formula & space group & system & functional & remark & result \\
\hline
Nb$_{2}$TcOs & Fm-3m, no. 225 & - & ML-revTPSS & - & estimated band gap 0.00 eV \\
Ir & Fm-3m & dilute Mo solute & ML-DFT (r2SCAN) & - & heat of solution from its element -1.18 eV \\
glassy Al$_{2}$O$_{3}$-WO$_{3}$ (molar ratio 88.7:11.3) & - & - & ML-DFT (r2SCAN) & a learned potential made the glass & static dielectric constant 8.8 \\
Fm-3m Ba2MgWO6(111) on R-3m RbHoSe2(10-14) & - & - & ML-r²SCAN+rVV10 & this method failed a lab check & work of separation 0.93 J/m² \\
Pd5CuAg4 & P4/mmm & - & ML-DFT (r2SCAN) & - & plasma frequency 6.11 eV \\
Mg$_{2}$NiO$_{3}$ & P-3m1, no. 164 & - & ML-r²SCAN+U & without LO-TO splitting & highest zone-center phonon frequency 606 cm⁻¹ \\
ThIn$_{6}$ & I4$_{1}$/amd, no. 141 & - & ML-DFT (r2SCAN) & - & shear modulus 18.0 GPa \\
HfPt$_{3}$ contact on ZnO(10-10) & - & - & ML-r²SCAN with HSE06 band edges & this method failed a lab check & electron barrier -0.09 eV \\
interface between W$_{3}$Rh and SiO$_{2}$ & - & - & ML-DFT (r2SCAN) & a learned potential made the glass & unrelaxed work of separation 1.38 J/m² \\
LaYO$_{3}$(001)/PrAlO$_{3}$(10-14) heterointerface & - & - & ML-r²SCAN+rVV10 with HSE06 band edges & 4f levels left out & valence offset (film less substrate) 0.26 eV \\
C24H20BeGe & I-42m & - & ML-r²SCAN and r²SCAN+rVV10 & - & static dielectric constant 3.62 \\
fcc Zr & - & dilute Ti solute & ML-DFT (r2SCAN) & - & heat of solution from its element 0.35 eV \\
CeHPo & P-6m2, no. 187 & - & ML-DFT (r2SCAN) & - & formation energy -1.20 eV per atom \\
MgV$_{4}$NiO$_{12}$ & Pbcn, no. 60 & (121) face, from the bulk band edges & ML-DFT (r2SCAN) & - & ionization potential 8.52 eV \\
Li$_{2}$Cu$_{2}$VS$_{4}$ & I-42m, no. 121 & - & ML-DFT (r2SCAN) & - & shear modulus 20.4 GPa \\
GaAl$_{4}$N$_{5}$ & Cc, no. 9 & (131) face, from the bulk band edges & ML-DFT (r2SCAN) & - & ionization potential 6.20 eV \\